Surrogate-model predictions

Compound; Method; Interface separation energy [J m⁻²]
orthorhombic CrB(010) grown on cubic Pd13Te3(100); ML-r²SCAN+rVV10; 3.9